# ML estimates for possibly hypothetical materials (not simulated directly)

At the ML-r2SCAN, quasi-harmonic to first order level, YUGaC3 [P-62m] shows a direction-averaged linear expansion coefficient αL(300 K) computed with the r2SCAN functional of 7.3 10⁻⁶/K.
According to ML-r²SCAN, Sr7CdSe8 [#216] has a mean linear CTE at room temperature of 9.8 10⁻⁶/K.
At the ML-r²SCAN level, gallium tantalate [#60] shows a mean linear CTE at room temperature of 4.8 10⁻⁶/K.
At the ML-r²SCAN level, AlCu3GePbS7 [#5] shows a mean linear CTE at room temperature of 10.4 10⁻⁶/K.
At the ML-r2SCAN, quasi-harmonic to first order level, CrScSi [#62] shows a direction-averaged linear expansion coefficient αL(300 K) computed with the r2SCAN functional of 10.0 10⁻⁶/K.
At the ML-r2SCAN, quasi-harmonic to first order level, NpSi [#62] shows a direction-averaged linear expansion coefficient αL(300 K) computed with the r2SCAN functional of 10.1 10⁻⁶/K.
According to ML-r2SCAN, quasi-harmonic to first order, Mn2CaP2 [#164] has a direction-averaged linear expansion coefficient αL(300 K) computed with the r2SCAN functional of 12.0 10⁻⁶/K.
According to ML-r²SCAN, Zr3O [#155] has a mean linear CTE at room temperature of 7.0 10⁻⁶/K.
At the ML-r²SCAN level, Mg10P6O24Cr [#147] shows a mean linear CTE at room temperature of 9.0 10⁻⁶/K.
At the ML-r2SCAN, quasi-harmonic to first order level, Pd3Mn [#194] shows a direction-averaged linear expansion coefficient αL(300 K) computed with the r2SCAN functional of 13.1 10⁻⁶/K.
According to ML-r²SCAN, BO6 [#15] has a mean linear CTE at room temperature of 32.0 10⁻⁶/K.
According to ML-r2SCAN, quasi-harmonic to first order, ScC2 [#191] has a direction-averaged linear expansion coefficient αL(300 K) computed with the r2SCAN functional of 9.2 10⁻⁶/K.
At the ML-r2SCAN, quasi-harmonic to first order level, Mo7Co5Mn8Se22 [#12] shows a direction-averaged linear expansion coefficient αL(300 K) computed with the r2SCAN functional of 10.9 10⁻⁶/K.
At the ML-r2SCAN, quasi-harmonic to first order level, V3Mn4C5 [P-3m1] shows a direction-averaged linear expansion coefficient αL(300 K) computed with the r2SCAN functional of 7.9 10⁻⁶/K.
According to ML-r2SCAN, quasi-harmonic to first order, N6As [#166] has a direction-averaged linear expansion coefficient αL(300 K) computed with the r2SCAN functional of 29.7 10⁻⁶/K.
According to ML-r2SCAN, quasi-harmonic to first order, zinc aluminate [#1] has a direction-averaged linear expansion coefficient αL(300 K) computed with the r2SCAN functional of 3.2 10⁻⁶/K.
At the ML-r²SCAN level, kesterite SnBeCu2S4 shows a mean linear CTE at room temperature of 9.7 10⁻⁶/K.
At the ML-r2SCAN, quasi-harmonic to first order level, Al2GeO [#122] shows a direction-averaged linear expansion coefficient αL(300 K) computed with the r2SCAN functional of 9.2 10⁻⁶/K.
At the ML-r2SCAN, quasi-harmonic to first order level, PdCoTe [#62] shows a direction-averaged linear expansion coefficient αL(300 K) computed with the r2SCAN functional of 16.7 10⁻⁶/K.
At the ML-r2SCAN+rVV10 level, SnAs2 [#2] shows a mean linear CTE at room temperature of 11.5 10⁻⁶/K.
According to ML-r²SCAN, Pd5Mn3 [#65] has a mean linear CTE at room temperature of 13.1 10⁻⁶/K.
According to ML-r²SCAN, Ag4PtPd3 [#71] has a mean linear CTE at room temperature of 14.2 10⁻⁶/K.
At the ML-r2SCAN, quasi-harmonic to first order level, PtNbHf2 [#123] shows a direction-averaged linear expansion coefficient αL(300 K) computed with the r2SCAN functional of 7.8 10⁻⁶/K.
According to ML-r²SCAN, Mg6Te3SeS2 [#15] has a mean linear CTE at room temperature of 16.6 10⁻⁶/K.